Estimates, from a fitted model

For each compound: ML-estimated atomic volume Ω [Å³/atom]; ML-estimated point of fusion [K]; ML-estimated shear modulus [GPa]; ML-estimated ΔH_f [eV/at.]; ML-estimated Debye temperature θ_D [kelvin]
Ta4RbBr11 27.7 971 10.6 -1.18 140
C4H7S8V 15.45 512 7.1 -0.11 240
Bi2GaLi3O6 12.72 1154 34.7 -1.78 320
CuFeP 11.99 1251 69 -0.33 410
La2MoSe2O10 (P-1) 14.42 1286 30.5 -2.30 320
NiLiGe 13.74 1075 32.6 -0.39 330
YMgFe2 18.46 1260 37.6 -0.09 330
Tl3RbTe2 35.9 828 9.0 -0.52 110
Ga2WSe2O10 12.81 1046 33.3 -1.62 330
K0.01Na0.99NbO2F2 (P21) 13.10 1154 32.8 -3.02 380
B0.995Ce0.005I3 39.2 331 3.82 -0.12 91
BaSN 24.0 1134 17.5 -1.22 210
Cu4Si4Pb4Ti4ClO28 (I4/m) 13.20 1390 40.1 -2.21 370
VK3B6O13 12.78 1068 24.6 -2.58 430
Sr9Zn3Cr3N11 16.87 1634 42.5 -0.89 360
Ag2ZrSO6 (R3, rhombohedral) 13.05 1154 21.7 -1.79 270
BeSeO4 12.44 912 28.8 -1.54 400
Er3Sb5O12 16.01 1338 33.3 -2.43 300
Hg2Zn3Cs13I15Br8 44.4 733 5.1 -1.50 95
CsNa6H4S2Cl3O3 18.82 703 9.9 -1.51 250
Ba0.25Zn0.75TiP2O8 (C2/m, monoclinic) 12.35 1343 52 -2.71 520
NaTeGe2O6 13.60 1145 31.7 -1.69 360
Zr0.85Ti0.15 22.4 1737 36.7 -0.06 270
Rb2SnF6 16.94 981 12.5 -2.97 220
Ag2Zn3Er (P6/mmm, hexagonal) 17.84 1170 41.7 -0.32 280
Eu4S4O11 13.60 1248 39.6 -2.49 350
AuHoC2 14.85 1771 52 -0.18 280
FeH6Zr6O2N2Br2 12.96 1445 46.2 -1.49 360
BiLiI4 37.5 688 7.7 -0.70 120
Tl3K2Sb4O12 16.94 1200 30.7 -1.54 280
IrLi4Gd 19.35 901 16.6 -0.22 220
CaH9Ge2Br2O4Cl 14.60 521 9.4 -1.11 240